# Properties predicted by machine learning for real and hypothetical materials

[an ML model of a dielectric-dependent hybrid with spin–orbit coupling] Ba₀.₅Pb₀.₅TiO₃/NaNbO₃ (substrate: SrGeO₃(001)) (remark: this method failed a lab check): electron barrier from Ba₀.₅Pb₀.₅TiO₃ into NaNbO₃ = -0.16 eV
[an ML model of a dielectric-dependent hybrid with spin–orbit coupling] β-Al₁.₂₅Ga₀.₇₅O₃/β-Al₁.₅Ga₀.₅O₃ (substrate: β-Ga₂O₃(−201)) (remark: this method failed a lab check): electron barrier from β-Al₁.₂₅Ga₀.₇₅O₃ into β-Al₁.₅Ga₀.₅O₃ = 0.18 eV